amorphous Si-Nb-O-N (cation ratio Si:Nb = 91:9, N/(N+O) = 0.76)
functional: ML-r2SCAN+rVV10
remark: a learned potential made the glass
formation energy per atom (E_form): -1.47 eV per atom

amorphous Ge0.66W0.34Ox
functional: ML-r2SCAN+rVV10
remark: a learned potential made the glass
formation energy per atom (E_form): -1.89 eV per atom

Co–Zr–Fe–B glass (62 at.% Co, 9 at.% Zr, 7 at.% Fe and 22 at.% B)
functional: ML-DFT-r2SCAN
remark: a learned potential made the glass
formation energy per atom (E_form): -0.07 eV per atom

Zr–Ta–B glass (71 at.% Zr, 10 at.% Ta and 19 at.% B)
functional: ML-DFT-r2SCAN
remark: a learned potential made the glass
formation energy per atom (E_form): -0.05 eV per atom

amorphous Bi0.57Al0.36Ge0.07Ox
functional: ML-r2SCAN+rVV10
remark: a learned potential made the glass
formation energy per atom (E_form): -2.01 eV per atom

amorphous Ba–Si–Se–S (8 at.% Ba, 10 at.% Si, 80 at.% Se and 2 at.% S)
functional: ML-r2SCAN+rVV10
remark: a learned potential made the glass
formation energy per atom (E_form): -0.26 eV per atom

amorphous Sn0.7Ba0.28In0.02Ox
functional: ML-r2SCAN+rVV10
remark: a learned potential made the glass
formation energy per atom (E_form): -2.05 eV per atom

amorphous Ti0.45B0.36Zr0.19Ox
functional: ML-r2SCAN+rVV10
remark: a learned potential made the glass
formation energy per atom (E_form): -3.10 eV per atom

amorphous Si-Al-O-N (cation ratio Si:Al = 87:13, N/(N+O) = 0.4)
functional: ML-r2SCAN+rVV10
remark: a learned potential made the glass
formation energy per atom (E_form): -2.12 eV per atom

amorphous P64Hf27Ta9
functional: ML-DFT-r2SCAN
remark: a learned potential made the glass
formation energy per atom (E_form): -0.80 eV per atom

amorphous Co–Si–O–H (18 at.% Co, 59 at.% Si, 7 at.% O and 16 at.% H, mass density 2.457 g cm⁻³)
functional: ML-r2SCAN+rVV10
remark: a learned potential made the glass
formation energy per atom (E_form): -0.19 eV per atom

amorphous AlWLaOx (Al:W:La = 79:11:10)
functional: ML-r2SCAN+rVV10
remark: a learned potential made the glass
formation energy per atom (E_form): -3.13 eV per atom

amorphous Sn83Mo17 oxide
functional: ML-r2SCAN+rVV10
remark: a learned potential made the glass
formation energy per atom (E_form): -1.83 eV per atom

amorphous Sn0.4Zn0.37Ga0.23Ox
functional: ML-r2SCAN+rVV10
remark: a learned potential made the glass
formation energy per atom (E_form): -1.76 eV per atom

amorphous Sn0.34In0.25Hf0.22Ga0.19Ox
functional: ML-r2SCAN+rVV10
remark: a learned potential made the glass
formation energy per atom (E_form): -2.26 eV per atom

Fe–Zr–Co–Si glass (66 at.% Fe, 21 at.% Zr, 10 at.% Co and 3 at.% Si)
functional: ML-DFT-r2SCAN
remark: a learned potential made the glass
formation energy per atom (E_form): 0.00 eV per atom

amorphous silicon-carbon-nitrogen (41 at.% Si, 43 at.% C and 16 at.% N, mass density 2.736 g cm⁻³)
functional: ML-r2SCAN+rVV10
remark: a learned potential made the glass
formation energy per atom (E_form): -0.01 eV per atom

amorphous Bi61Sn32B7 oxide
functional: ML-r2SCAN+rVV10
remark: a learned potential made the glass
formation energy per atom (E_form): -1.57 eV per atom

amorphous Pt–La–Te (24 at.% Pt, 6 at.% La and 70 at.% Te)
functional: ML-DFT-r2SCAN
remark: a learned potential made the glass
formation energy per atom (E_form): -0.36 eV per atom

amorphous Y62Te20Al9Zn9 oxide
functional: ML-r2SCAN+rVV10
remark: a learned potential made the glass
formation energy per atom (E_form): -3.07 eV per atom

amorphous Hf57La27Sc16 oxide
functional: ML-r2SCAN+rVV10
remark: a learned potential made the glass
formation energy per atom (E_form): -3.77 eV per atom

amorphous Si0.61Na0.39Ox
functional: ML-r2SCAN+rVV10
remark: a learned potential made the glass
formation energy per atom (E_form): -2.77 eV per atom

amorphous Hf-Si-Al-O-N (cation ratio Hf:Si:Al = 69:20:11, N/(N+O) = 0.56)
functional: ML-r2SCAN+rVV10
remark: a learned potential made the glass
formation energy per atom (E_form): -2.38 eV per atom

amorphous In0.4Zn0.27Ga0.17Sn0.16Ox
functional: ML-r2SCAN+rVV10
remark: a learned potential made the glass
formation energy per atom (E_form): -1.76 eV per atom

amorphous Mn–Si (54 at.% Mn and 46 at.% Si, mass density 2.468 g cm⁻³)
functional: ML-r2SCAN+rVV10
remark: a learned potential made the glass
formation energy per atom (E_form): 0.04 eV per atom

amorphous As–Sb–Te (19 at.% As, 68 at.% Sb and 13 at.% Te)
functional: ML-r2SCAN+rVV10
remark: a learned potential made the glass
formation energy per atom (E_form): 0.11 eV per atom

amorphous Ca48O52 at 2.500 g/cm³
functional: ML-r2SCAN+rVV10
remark: a learned potential made the glass
formation energy per atom (E_form): -2.84 eV per atom

Co–Ni–W–P glass (49 at.% Co, 30 at.% Ni, 10 at.% W and 11 at.% P)
functional: ML-DFT-r2SCAN
remark: a learned potential made the glass
formation energy per atom (E_form): 0.02 eV per atom

amorphous W13Se61Bi26
functional: ML-r2SCAN+rVV10
remark: a learned potential made the glass
formation energy per atom (E_form): -0.31 eV per atom

amorphous Al0.66Hf0.27Te0.07Ox
functional: ML-r2SCAN+rVV10
remark: a learned potential made the glass
formation energy per atom (E_form): -3.23 eV per atom

amorphous Ge–Te–Se (10 at.% Ge, 49 at.% Te and 41 at.% Se)
functional: ML-r2SCAN+rVV10
remark: a learned potential made the glass
formation energy per atom (E_form): 0.03 eV per atom

amorphous Ti0.75Te0.16Ta0.09Ox
functional: ML-r2SCAN+rVV10
remark: a learned potential made the glass
formation energy per atom (E_form): -2.92 eV per atom